Rough figures, taken from calculations and perturbed at random

Task: estimate the approximate HSE06 result for aluminum in place of one silicon atom next to substitutional phosphorus on the silicon sublattice in ZrSiO4 (space group I41/amd).
Answer: neutral complex dissociation energy 5.75 eV

Task: estimate the approximate HSE06 result for the F_O-Zn_Sn complex in rutile SnO2.
Answer: binding energy in the neutral charge state 3.15 eV